A fitted model's guesses for possibly hypothetical materials (not calculations).

Calculations on SrCo(PO4)2 [C2/m] with ML-r²SCAN+U and HSE06 yield a static dielectric constant of 13.1.

With ML-r²SCANh, we obtain for Cd8GeSi7O24 [R3] a static dielectric constant of 9.1.